Machine-learning estimates, not calculations

crystal	method	remark	result
cubic CoAl(111) grown on cubic Rh(111)	surrogate r2SCAN+rVV10	-	ideal work of separation (W_sep) 4.68 J/m^2
hexagonal NbB2(11-20) grown on orthorhombic TaB(010)	surrogate r2SCAN+rVV10	-	ideal work of separation (W_sep) 5.28 J/m^2
tetragonal RuO2(110) grown on cubic LaMg2(100)	surrogate r2SCAN+rVV10	-	ideal work of separation (W_sep) 3.92 J/m^2
Fm-3m ZrO2(111) on I41/amd CaCrO4(100)	surrogate r2SCAN+rVV10	-	ideal work of separation (W_sep) 0.95 J/m^2
I4/mcm Zr2Si(001) on P213 RhSi(100)	surrogate r2SCAN+rVV10	-	ideal work of separation (W_sep) 4.12 J/m^2
F-43m GaAs(110) on Pm-3m KTaO3(110)	surrogate r2SCAN+rVV10	-	ideal work of separation (W_sep) 1.08 J/m^2
monoclinic Pd7Se2(001) grown on cubic ThTe(100)	surrogate r2SCAN+rVV10	-	ideal work of separation (W_sep) 4.97 J/m^2
BaWO4(001)–Li(110) interface	surrogate r2SCAN+rVV10	this method failed a lab check: a work of adhesion's change between two substrates	separation work 0.88 J/m^2
tetragonal In(001) grown on hexagonal TiSe(10-10)	surrogate r2SCAN+rVV10	-	ideal work of separation (W_sep) 0.95 J/m^2
orthorhombic TiSi(001) grown on cubic MgAg(110)	surrogate r2SCAN+rVV10	-	ideal work of separation (W_sep) 1.9 J/m^2
cubic Al(111) grown on cubic Ni3Si(100)	surrogate r2SCAN+rVV10	-	ideal work of separation (W_sep) 4.92 J/m^2
LaInO3(001)–Hf(0001) interface	surrogate r2SCAN+rVV10	this method failed a lab check: a work of adhesion's change between two substrates	separation work 3.93 J/m^2
Pm-3m BaSnO3(110) on Fm-3m LiF(100)	surrogate r2SCAN+rVV10	-	ideal work of separation (W_sep) 0.52 J/m^2
Pm-3m MgAg(110) on R-3m Bi(01-12)	surrogate r2SCAN+rVV10	-	ideal work of separation (W_sep) 1.21 J/m^2
R32 Ni3Se2(10-11) on I4/mmm OsAl2(001)	surrogate r2SCAN+rVV10	this method failed a lab check: work of separation	ideal work of separation (W_sep) 1.92 J/m^2
tetragonal Mo5Ge3(110) grown on cubic CoGa(110)	surrogate r2SCAN+rVV10	-	ideal work of separation (W_sep) 3.32 J/m^2
cubic BeSe(100) grown on orthorhombic BiGaO3(100)	surrogate r2SCAN+rVV10	-	ideal work of separation (W_sep) 1.58 J/m^2
orthorhombic Zr3AlN(001) grown on cubic TbMg(100)	surrogate r2SCAN+rVV10	-	ideal work of separation (W_sep) 2.54 J/m^2
tetragonal RuO2(110) grown on hexagonal MoTe2(0001)	surrogate r2SCAN+rVV10	this method failed a lab check: work of separation	ideal work of separation (W_sep) 0.52 J/m^2
I41/amd Sn(100) on Pm-3m TlBr(110)	surrogate r2SCAN+rVV10	this method failed a lab check: work of separation	ideal work of separation (W_sep) 0.42 J/m^2
cubic HfW2(110) grown on cubic TaIr3(100)	surrogate r2SCAN+rVV10	-	ideal work of separation (W_sep) 5.59 J/m^2
tetragonal TiAl3(112) grown on cubic TmAu(110)	surrogate r2SCAN+rVV10	-	ideal work of separation (W_sep) 2.52 J/m^2
tetragonal Nb5Si3(110) grown on tetragonal TiGa3(101)	surrogate r2SCAN+rVV10	-	ideal work of separation (W_sep) 4.15 J/m^2
cubic PtIn2(111) grown on hexagonal Cd(0001)	surrogate r2SCAN+rVV10	-	ideal work of separation (W_sep) 1.2 J/m^2
hexagonal Ti(10-11) grown on cubic TaN(100)	surrogate r2SCAN+rVV10	-	ideal work of separation (W_sep) 3.81 J/m^2
LaScO3(100)–Ca(111) interface	surrogate r2SCAN+rVV10	this method failed a lab check: a work of adhesion's change between two substrates	separation work 1.27 J/m^2
Be(0001) on LiCl(001) (rock salt structure)	surrogate r2SCAN+rVV10	this method failed a lab check: a work of adhesion's change between two substrates	separation work 0.3 J/m^2
cubic Si(100) grown on trigonal ZrS2(0001)	surrogate r2SCAN+rVV10	-	ideal work of separation (W_sep) 0.61 J/m^2
cubic SrMg(110) grown on tetragonal LaOCl(001)	surrogate r2SCAN+rVV10	this method failed a lab check: work of separation	ideal work of separation (W_sep) 0.33 J/m^2
orthorhombic Fe3Al2Si4(010) grown on tetragonal VNi3(001)	surrogate r2SCAN+rVV10	-	ideal work of separation (W_sep) 4.38 J/m^2
rhombohedral SrSn2As2(0001) grown on cubic SrTl(111)	surrogate r2SCAN+rVV10	-	ideal work of separation (W_sep) 0.98 J/m^2
Pm-3m ZrIr3(111) on P63/mmc BaNiO3(10-10)	surrogate r2SCAN+rVV10	this method failed a lab check: work of separation	ideal work of separation (W_sep) 1.7 J/m^2